A machine-learned model estimated all of the following values to approximate the stated functional; they are not calculations or measurements. Some random noise has been added.

At the ML-HSE06 level, the binding energy (drop in energy from two distant neutral defects to one neutral pair) for the nearest-neighbour pair of a single Fe interstitial and the Te_N substitutional defect in AlN (P63mc) is 0.3 eV.
What does ML-HSE06 give for the neutral-pair binding energy (positive when the pair is more stable than its separate neutral parts) of the first-neighbour pair formed by a single Co interstitial and one F atom in place of a host N atom in cubic BN? about 3.45 eV.
The value we adopt for the ML-HSE06 pair binding energy (neutral charge states, negative if unbound) of one Sr atom in place of a host Si atom as a nearest neighbour of substitutional Te on the C site in 4H-SiC is 3.04 eV.
Modelling Se substituting for O paired with interstitial Ni at nearest-neighbour distance in rutile SnO2 (remark: all defects neutral) with ML-HSE06, one finds that the pairwise binding energy is 0.35 eV.
